Estimated by a model fitted to DFT

Compound & Theory & Remark & Result \\
\hline
film of Rh$_2$P (100) (Fm$\bar{3}$m) on Au (100) (Fm$\bar{3}$m) & ML-estimated r²SCAN+rVV10 & - & interface separation energy 3.3 J/m2 \\
film of Mo$_2$C (101) (Pbcn) on RbLuS$_2$ (0001) (R$\bar{3}$m) & ML-estimated r²SCAN+rVV10 & this method failed a lab check: work of separation & interface separation energy 0.4 J/m2 \\
film of Hf$_5$Te$_4$ (110) (I4/m) on InSe (0001) (R3m) & ML-estimated r²SCAN+rVV10 & this method failed a lab check: work of separation & interface separation energy 0.5 J/m2 \\
fluorite-structured ThO$_2$ (111) with a Cd (0001) overlayer & ML-estimated r²SCAN+rVV10 & this method failed a lab check: a work of adhesion's change between two substrates & work of interfacial separation per unit area 0.5 J/m2 \\
film of NbGa$_3$ (001) (I4/mmm) on Co (10$\bar{1}$1) (P6$_3$/mmc) & ML-estimated r²SCAN+rVV10 & - & interface separation energy 3.9 J/m2 \\
film of ScAl$_3$ (110) (Pm$\bar{3}$m) on NdScO$_3$ (100) (Pnma) & ML-estimated r²SCAN+rVV10 & this method failed a lab check: work of separation & interface separation energy 2 J/m2 \\
film of Ni$_3$Ge (100) (Pm$\bar{3}$m) on MnIr (112) (P4/mmm) & ML-estimated r²SCAN+rVV10 & - & interface separation energy 4.6 J/m2 \\
film of SrHg (100) (Pm$\bar{3}$m) on HfMo$_2$ (110) (Fd$\bar{3}$m) & ML-estimated r²SCAN+rVV10 & - & interface separation energy 2.6 J/m2 \\